1. tetragonal Y5Mg5Al4Rh3 [P4/mmm, #123]: ML-r2SCAN meta-GGA elastic stiffness constant C44 50 GPa
2. K3In3TiS8 [R-3m]: ML-r2SCAN meta-GGA DOS effective mass m*_DOS (holes) 3.8 mₑ
3. V4CrCu6Mo2 [Pmmm]: ML-r2SCAN meta-GGA interband ε2 averaged over 800–2500 nm 51
4. monoclinic RbMnVCl6 [C2, #5]: ML-r2SCAN+U+rVV10 TMF 16 K
5. hexagonal Zr5V3GeC6 [P6_3/mmc, #194]: ML-r2SCAN meta-GGA Pugh's ratio B/G 1.5
6. Na3Cd2SbO6 [C2/m]: ML-r2SCAN meta-GGA widest gap in the phonon density of states 14 cm^-1
7. tetragonal CaRu2SiP [I4mm, #107]: ML-r2SCAN meta-GGA real part of the dielectric constant at a wavelength of 633 nm 6
8. F-43m SiGe(110) on Fm-3m PbS(110): ML-r2SCAN+rVV10 minimum distance across the interface d_min 2.2 Å